{"compound": "Cu-Ni-Zn compound CuNi12Zn3", "space_group": "Im-3m", "method": "ML-DFT-r2SCAN", "shear elastic modulus [GPa]": 83}
{"compound": "amorphous Ta53La47 oxide", "method": "ML-r2SCAN with HSE06's shift", "remark": "a learned potential made the glass; this method failed a lab check", "predicted Tauc gap [eV]": 5.07}
{"compound": "Tl3Si26Bi3B3", "space_group": "Cmmm", "system": "(111) surface", "method": "ML-DFT-r2SCAN", "H adsorption energy (r2SCAN) [eV]": -0.76}
{"compound": "magnesium palladium oxide (Mg2PdO4)", "space_group": "Cmmm", "method": "ML-DFT-r2SCAN", "high-frequency relative permittivity": 4.52}
{"compound": "SbThS2", "space_group": "P63/mmc", "method": "ML-HSE06 with spin-orbit coupling", "predicted bandgap energy [eV]": 0.00}
{"compound": "rubidium hafnium rhenium oxide (Rb7Hf5ReO17)", "space_group": "P-3m1", "method": "ML-r2SCAN and HSE06", "high-frequency relative permittivity": 3.64}
{"compound": "Ba3 Cu2 Rb4 Se12 Sn3", "space_group": "P-42m", "system": "(102) face", "method": "ML-r2SCAN+rVV10", "surface energy per unit area [J m⁻²]": 0.46}
{"compound": "hafnium tin oxide (HfSn3O8)", "space_group": "Pmmm", "method": "ML-r2SCAN and HSE06", "high-frequency relative permittivity": 3.95}
{"compound": "TiSi2 on diamond(111)", "method": "ML-DFT-r2SCAN", "interface energy E_int [J m⁻²]": 2.93}
{"compound": "Y-Ir-Ga compound YIr3Ga2", "space_group": "P6/mmm", "method": "ML-DFT-r2SCAN", "E_form [eV per atom]": -0.70}
{"compound": "lanthanum zirconium sulfide (La2ZrS5)", "space_group": "Pbam", "method": "ML-DFT-r2SCAN", "high-frequency relative permittivity": 8.8}
{"compound": "Nb3Al3ZnCd2O15", "space_group": "P4/nmm", "system": "Al and Nb on each other's sites, charge: 0", "method": "ML-DFT-r2SCAN", "total energy change on exchanging the positions of two nearby atoms [eV]": 0.61}
{"compound": "Fe (iron)", "space_group": "Im-3m", "system": "dilute Pd impurity", "method": "ML-DFT-r2SCAN", "enthalpy of solution from the pure element [eV]": 0.53}
{"compound": "largely disordered BeHf/amorphous ZrO2 interface", "method": "ML-DFT-r2SCAN", "remark": "a learned potential made the glass; this method failed a lab check", "effective work function [eV]": 3.61}
{"compound": "ScCo2P2", "space_group": "P4/nmm", "system": "(101) surface", "method": "an ML model of the study of adsorption in HSE06+D4 (starting from r2SCAN's structures)", "E_ads(F) from HSE06+D4 [eV]": -2.08}
{"compound": "Ba2GeO4", "space_group": "Fd-3m", "system": "(100) surface", "method": "ML-DFT-r2SCAN", "ionization potential [eV]": 4.61}